Estimates from a network trained on simulations for possibly hypothetical materials (not first-principles results):

tetragonal CuInS2(110)/cubic HfO2(111) heterostructure | ML-r2SCAN+rVV10 with HSE06 band edges | valence band offset ΔE_v (positive if lower in HfO2) 2.51 eV